Estimated by a model fitted to DFT

| Formula | Space group | System | Theory | Binding energy (positive if they attract) (Ba_B(-1) + Be_i(0) → Ba_B–Be_i(-1)) [eV] |
|---|---|---|---|---|
| cubic BAs | F-43m | Ba on B's site next to interstitial Be | estimated HSE | 0.35 |